FeCoZn2 [P4mm]; ML-r2SCAN meta-GGA; bare plasma frequency ω_pl: 6.03 eV
AcAlN2 [P3_121]; ML-r2SCAN meta-GGA; electronic contribution to the dielectric constant from r2SCAN: 5.96
amorphous Si63Sc37 oxynitride with 20% N; an ML model of a learned potential; density: 2.93 g/cm³
AISe [I-42d], In_{Se}; ML-r2SCAN with HSE06 band edges (remark: further charges may be stable); donor level (+1/0) above E_v: 0.78 eV
SrCrF6 [R-3], (0001) surface; ML-r2SCAN+U+rVV10; surface energy γ: 0.33 J/m²
Hf3Pd4Al [P4/mmm]; ML-r2SCAN meta-GGA; bare plasma frequency ω_pl: 4.77 eV
TaN (100)/single-layer Bi2Se3 contact; ML-r2SCAN+rVV10 with HSE06 band edges (remark: this method failed a lab check); n-type Schottky barrier height: -0.76 eV
RaSr3Te4 [Pm-3m], at a temperature of 300 K; ML-r2SCAN+rVV10; lattice contribution to thermal conductivity in the isotopically pure limit: 5.3 W m-1 K-1